Estimates for ideal, clean interfaces

Crystal & Method & Remark & Work of separation [J/m²] \\
\hline
BaNb$_4$O$_6$ (001) (P4/mmm)/LaOS (201) (Cmce) junction & ML-r2SCAN+rVV10 & this method failed a lab check: work of separation & 1.33 \\